Machine-learning estimates for materials that may not exist (not first-principles results)

crystal & space group & functional & result \\
\hline
InSnAsS & P3m1 & ML-HSE06 hybrid DFT & high-frequency relative permittivity 9.1 \\
EuMg2Bi2 & P-3m1 & ML-PBEsol+U & high-frequency relative permittivity 12.9 \\
SrGe₂O₃S₂ & P2₁/c & ML-r2SCAN meta-GGA & high-frequency dielectric constant ε_∞ (r2SCAN) 3.68 \\
FrH₂PO₄ & P2₁ & ML-r2SCAN meta-GGA & high-frequency relative permittivity 2.37 \\
K₂Li₈ZrGe₂Se₄S₄ & P1̄ & ML-HSE06 hybrid DFT & high-frequency relative permittivity 5.40 \\
Sr₂AlNbO₆ & Fm3̄m & ML-PBE0 & high-frequency relative permittivity 4.01 \\
LaPoF & P4/nmm & ML-r2SCAN meta-GGA & high-frequency dielectric constant ε_∞ (r2SCAN) 8.3 \\
BaY₂Si₂S₈ & Cc & ML-PBEsol+U, on the structure from r2SCAN & high-frequency relative permittivity 5.30 \\
ScAs₃Se₆ & Pmn2₁ & ML-r2SCAN meta-GGA & high-frequency dielectric constant ε_∞ (r2SCAN) 12.9 \\
NaLaP2S6 & P-31c & ML-r2SCAN meta-GGA & high-frequency relative permittivity 4.53 \\
MgZnAg₁₂F₁₆ & P4/mcc & ML-HSE06 hybrid DFT & high-frequency relative permittivity 3.16 \\
MnVCoSnH7F7 & R-3 & ML-r2SCAN+U and HSE06 & high-frequency relative permittivity 2.71 \\
NaZr₂Ta₃Ti₂W₂O₂₂ & Immm & ML-r2SCAN meta-GGA & high-frequency relative permittivity 4.93 \\
Ba₄Tm₂Tl₆Tc₃Cl₃₂ & P1̄ & ML-r2SCAN and r2SCAN+rVV10 & high-frequency relative permittivity 3.74 \\
LiInSe₂ & I4̄2d & ML-r2SCAN meta-GGA & high-frequency dielectric constant ε_∞ (r2SCAN) 5.32 \\
Rb₂TiAgP₃S₁₀ & P4₂nm & ML-r2SCAN meta-GGA & high-frequency relative permittivity 4.81 \\